{"formula": "C20F14N2", "sg": "P-1", "xc": "ML-r2SCAN+rVV10", "gap to the next-higher conduction band [eV]": 0.69}
{"formula": "Y2Ni6AgGe", "sg": "C2/m", "xc": "ML-r2SCAN meta-GGA", "ε2 at 1 eV excluding the intraband (Drude) term": 42.2}
{"formula": "Ca4AlSn3", "sg": "I4/mcm", "xc": "ML-r2SCAN meta-GGA", "E_coh [eV/atom]": 3.38}
{"formula": "ZrNb3Al18VFe15", "sg": "Cmcm", "xc": "ML-r2SCAN meta-GGA", "spectral reflectance R(λ) at 550 nm [%]": 51.4}
{"formula": "Li2MgZrO4", "sg": "I-4m2", "case": "oxygen-site vacancy (V(O))", "xc": "ML-r2SCAN with HSE06 band edges", "remark": "further charges may be stable", "(+/0) thermodynamic transition level below the conduction band edge [eV]": 0.97}
{"formula": "VSbO2F6", "sg": "P-1", "xc": "ML-r2SCAN+rVV10", "asymptotic Curie temperature [K]": -8}
{"formula": "Cu2MgGeSe2S2", "sg": "Fmm2", "case": "T = 300 K", "xc": "ML-r2SCAN meta-GGA", "phonon thermal conductivity (κph) [W/mK]": 5.4}
{"formula": "LaY3Ga2Ir3", "sg": "Pnma", "case": "(100) slab", "xc": "ML-r2SCAN meta-GGA", "directionally averaged tensile surface stress [N/m]": 1.42}
{"formula": "MgCrCo2C", "sg": "P4/mmm", "xc": "ML-r2SCAN meta-GGA", "θ_Debye [K]": 598}
{"formula": "Ba2NiCd2HgO6", "sg": "P4/mmm", "xc": "ML-r2SCAN meta-GGA", "hole effective mass in the ab plane [m0]": 0.59}
{"formula": "BaMgMnS3", "sg": "Cmcm", "case": "T = 300 K", "xc": "ML-r2SCAN meta-GGA", "lattice thermal conductivity κl in the c direction [W/mK]": 1.52}
{"formula": "Y10Si17", "sg": "Imm2", "xc": "ML-r2SCAN meta-GGA", "energy of the lowest plasmon mode [eV]": 16.1}
{"formula": "NaAl7Cr7Sb8TeO48", "sg": "Cmm2", "case": "T = 300 K", "xc": "ML-r2SCAN+U", "median mean free path (MFP) of heat-conducting phonons [nm]": 64}
{"formula": "Ta4GaFeAgPd3", "sg": "P3m1", "xc": "ML-r2SCAN meta-GGA", "(ρλ)_max (worst transport axis) [×10⁻¹⁶ Ω m²]": 38.7}
{"formula": "Ta4Nb3Ga3Rh7W3", "sg": "Cmm2", "xc": "ML-r2SCAN meta-GGA", "spectral reflectance R(λ) at 450 nm [%]": 56.3}
{"formula": "Ca2SrAg6", "sg": "P6/mmm", "xc": "ML-r2SCAN meta-GGA", "universal anisotropic index": 0.64}